Machine-learning estimates, not calculations

Compound  Theory  Work per unit area to separate the interface into two free surfaces [J/m^2]
P4/nmm PrOI(001) on I4/mmm RbAgO(110)  surrogate r2SCAN+rVV10  0.19